# ML estimates for known or invented materials

[ML-r2SCAN] monoclinic Tb2CoGe2 in C2/m: Drude plasma energy ħΩ_p = 1.75 eV